Task: estimate the ML-r²SCAN+rVV10 with HSE06 band edges result for cubic C(110) covered by hexagonal Hf₅Al₃N(0001) (remark: this method failed a lab check).
Answer: electron barrier 4.33 eV

Task: estimate the ML-r²SCAN+rVV10 with HSE06 band edges result for monoclinic AlGa₃N₄(010) [wurtzite (11-20)] covered by 3C-Ag(100) (remark: this method failed a lab check).
Answer: electron barrier 1.55 eV

Task: estimate the ML-r²SCAN+rVV10 with HSE06 band edges result for tetragonal CdZnTe₂(001) [zincblende (100)] covered by face-centered cubic Au(100) (remark: this method failed a lab check).
Answer: electron barrier 0.90 eV

Task: estimate the ML-r²SCAN+rVV10 with HSE06 band edges result for C2/m TaSb2(001) on I4/mmm Ba3In2O6(001) (remark: this method failed a lab check).
Answer: electron barrier -0.40 eV

Q: What does ML-r²SCAN+rVV10 with HSE06 band edges give for trigonal SiO₂(01-11) covered by hexagonal NbB₂(10-11) (remark: this method failed a lab check)?
A: The electron barrier is 3.47 eV.

Q: What does ML-r²SCAN+rVV10 with HSE06 band edges give for orthorhombic Ag₂O₃(010) covered by cubic YSb(100) (remark: this method failed a lab check)?
A: The electron barrier is 0.16 eV.

Task: estimate the ML-r²SCAN+rVV10 with HSE06 band edges result for B3 AlSb(100) covered by B32 LiGa(111), fit 2 (remark: this method failed a lab check).
Answer: electron barrier 0.99 eV

Q: What does ML-r²SCAN+rVV10 with HSE06 band edges give for B3 AlSb(110) covered by hexagonal Re(10-11) (remark: this method failed a lab check)?
A: The electron barrier is 0.78 eV.

Task: estimate the ML-r²SCAN+rVV10 with HSE06 band edges result for monoclinic ZnV₂O₆(001) covered by cubic MgAu(100) (remark: this method failed a lab check).
Answer: electron barrier 0.45 eV

Task: estimate the ML-r²SCAN+rVV10 with HSE06 band edges result for trigonal BaSb₂O₆(11-20) covered by tetragonal TiAlN₂(001) [rock salt (100)] (remark: this method failed a lab check).
Answer: electron barrier 0.62 eV

Task: estimate the ML-r²SCAN+rVV10 with HSE06 band edges result for trigonal Nd₂O₂Se(0001) covered by face-centered cubic Au(111) (remark: this method failed a lab check; 4f levels left out).
Answer: electron barrier 2.09 eV

Q: What does ML-r²SCAN+rVV10 with HSE06 band edges give for orthorhombic FeSe₂(010) covered by D03 Fe₃Si(110) (remark: this method failed a lab check)?
A: The electron barrier is 1.21 eV.

Task: estimate the ML-r²SCAN+rVV10 with HSE06 band edges result for trigonal SrMg₂Sb₂(0001) covered by 3C-Ag(100) (remark: this method failed a lab check).
Answer: electron barrier 0.59 eV

Q: What does ML-r²SCAN+rVV10 with HSE06 band edges give for P-6m2 MoC(10-11) on Pca21 ZrO2(110), fit 2 (remark: this method failed a lab check)?
A: The electron barrier is 1.62 eV.

Task: estimate the ML-r²SCAN+rVV10 with HSE06 band edges result for rhombohedral ZnPtF₆(01-12) covered by monoclinic Cu₆Sn₅(110) (remark: this method failed a lab check).
Answer: electron barrier 0.92 eV

Task: estimate the ML-r²SCAN+rVV10 with HSE06 band edges result for orthorhombic LaYO₃(100) covered by orthorhombic CaAg(111), fit 2 (remark: this method failed a lab check).
Answer: electron barrier 2.02 eV

Task: estimate the ML-r²SCAN+rVV10 with HSE06 band edges result for P4/mmm TaRu(101) on F-43m GaP(110) (remark: this method failed a lab check).
Answer: electron barrier 0.98 eV

Task: estimate the ML-r²SCAN+rVV10 with HSE06 band edges result for cubic SnTe(110) covered by TiSi₂(010) (Cmcm) (remark: this method failed a lab check).
Answer: electron barrier 0.23 eV

Task: estimate the ML-r²SCAN+rVV10 with HSE06 band edges result for P63/mmc Ru(0001) on Pnma LaLuO3(001) (remark: this method failed a lab check).
Answer: electron barrier 3.15 eV

Q: What does ML-r²SCAN+rVV10 with HSE06 band edges give for cubic Mg₂Ge(111) covered by body-centered cubic Mo(110) (remark: this method failed a lab check)?
A: The electron barrier is -0.09 eV.

Task: estimate the ML-r²SCAN+rVV10 with HSE06 band edges result for cubic AlP(110) covered by tetragonal MoO₂(100) (remark: this method failed a lab check).
Answer: electron barrier 1.11 eV

Q: What does ML-r²SCAN+rVV10 with HSE06 band edges give for antifluorite K₂Te(110) covered by hexagonal Cr₂AlC(0001) (remark: this method failed a lab check)?
A: The electron barrier is 0.23 eV.

Q: What does ML-r²SCAN+rVV10 with HSE06 band edges give for zircon-type YVO₄(110) covered by orthorhombic Cu₂SnTe₃(010) (remark: this method failed a lab check)?
A: The electron barrier is 0.45 eV.

Task: estimate the ML-r²SCAN+rVV10 with HSE06 band edges result for tetragonal PbF₄(001) covered by orthorhombic Cu₂GeTe₃(010) (remark: this method failed a lab check).
Answer: electron barrier -0.01 eV